Machine-learning estimates, not calculations

compound, functional, W_sep [J/m2]
I4/mcm Ir3Si(001) on P42/mnm IrO2(110), surrogate r2SCAN+rVV10, 2.71
P-6m2 WC(10-11) on I4/mmm In(110), surrogate r2SCAN+rVV10, 2.46